Surrogate-model predictions

compound & space group & system & functional & pairing energy (positive if bound) for Fe_{Hf}⁺¹ + Nb_{Hf}⁺¹ ⇌ (Fe_{Hf}-Nb_{Hf})⁺² [eV] \\
\hline
monoclinic hafnium oxide & P2₁/c, monoclinic & Fe–Nb defect pair (Fe_{Hf}–Nb_{Hf}) & surrogate DFT-HSE06 & -0.17 \\